Crystal	Method	Remark	n-SBH [eV]
Nb2C(011) [Pnma] contact on Li2S(111) [Fm-3m]	ML-r2SCAN+rVV10 with HSE06 band edges	this method failed a lab check	0.9